ML-r²SCAN gives CeAg3F7 [Cm] an electron effective mass m* of 48 m_e.
ML-HSE06 predicts that Ba2MnTiS6 [R-3m] has an electronic dielectric constant of 11.2.
ML-r2SCAN+rVV10 gives Rh (111) on a Si-terminated 312 MAX-type Ti3SiC2 (0001) substrate (remark: this method failed a lab check) a work of interfacial separation per unit area of 4.99 J m⁻².
ML-r²SCAN gives Ti2RuNiPt2Au2 [P-4m2] a formation enthalpy of -0.50 eV/atom.
ML-r2SCAN+rVV10 gives Rb2Li2Ag6GeS13 [P21/c] a predicted band gap Eg of 1.38 eV.
ML-r²SCAN gives Ca2AgGa [P21/m] a plasma frequency of 3.21 eV.
ML-r2SCAN+rVV10 with HSE06 band edges predicts that the β-Ta2N (0001)/TiO2 (100) [P4_2/mnm] contact, coincidence cell 3 (remark: this method failed a lab check) has an n-type SBH of 0.48 eV.
ML-r²SCAN predicts that a neutral O vacancy in KBa3Ir2Ta2O12 [P42/n] (O-rich) has a ΔEf of 4.31 eV.
ML-HSE06 gives orthorhombic B4HN5Na2 [Pnma, no. 62] an electronic dielectric constant of 3.13.
ML-r²SCAN predicts that cubic BiCu4Lu [F-43m, no. 216] has a formation enthalpy of -0.18 eV/atom.
ML-r²SCAN gives orthorhombic Cu2Pb [Fmmm, no. 69] a predicted band gap Eg of 0.00 eV.
ML-r²SCAN gives tetragonal Ba4Ir [I4_1/amd, no. 141] a formation enthalpy of -0.17 eV/atom.
ML-r²SCAN gives hexagonal BO3SbZn3 [P6_3/mmc, no. 194] an electronic contribution to the dielectric constant from r2SCAN of 5.82.
ML-r2SCAN with HSE06 band edges predicts that interstitial F (F_{i}) in monoclinic F2O4SSr2 [C2/c, no. 15] (remark: further charges may be stable) has a trap level Et − Ev (1-/0) of 2.06 eV.
ML-r²SCAN gives a dilute Si impurity in Nb an impurity solution energy relative to its pure element of -1.10 eV.
ML-r2SCAN+rVV10 with HSE06 band edges gives Br substituting for S (BrS) in trigonal HgS [P3_221, no. 154] (remark: further charges may be stable) a trap level Et − Ev (0/1+) of 1.84 eV.